Estimates, from a fitted model

Table. ML-estimated out-of-plane lattice constant [ångströms].
MnNiO2 (R-3m, no. 166): 11.10
Sr2CoTi2O7 (P-421m): 5.08
MgVNi (P6_3/mmc, no. 194): 6.48
Ba3SbLa0.94Bi0.06O3 (P6_3/mmc, no. 194): 15.52
Sc2TiB2Rh5 (P4/mbm, no. 127): 2.755
Cr0.876Te1.814S0.1Mo0.21 (P6_3/mmc, no. 194): 13.72
BaAu1.99Ge2.01 (I4mm, no. 107): 10.25
BeRuF6 (R-3, no. 148): 11.81
K5Cd4Sn5H4S17N (I-4m2, no. 119): 9.90
NdLiC2 (P4/mmm, no. 123): 5.49
YbPb2Si2 (I4/mmm, no. 139): 15.42
Ta2MnAu2 (P4/mbm, no. 127): 6.71
Co0.2In6.8Te10 (R32, no. 155): 19.10
Sr0.2Ca0.8Fe2As2 (I4/mmm, no. 139): 12.61
Cr3Mg2Sb3O14 (R-3m, no. 166): 13.67
GdInO (P-62m, no. 189): 8.39